{"compound": "junction between In₀.₃₁₂₅Al₀.₆₂₅Ga₀.₀₆₂₅As₀.₀₆₂₅P₀.₉₃₇₅ and In₀.₈₁₂₅Al₀.₀₆₂₅Ga₀.₁₂₅As₀.₂₅P₀.₇₅ on a (110) GaP substrate", "method": "ML-HSE06+SOC", "remark": "this method failed a lab check", "electron barrier from the first layer into the second [eV]": -0.12}
{"compound": "In0.25Al0.0625Ga0.6875Sb/InP on InAs(110)", "method": "ML-HSE06+SOC", "remark": "this method failed a lab check", "electron barrier from the first layer into the second [eV]": -0.62}